Compound; Symmetry; Theory; Plasma frequency [eV]
BaRa7Ir6; C2/c, #15; ML-r²SCAN; 1.63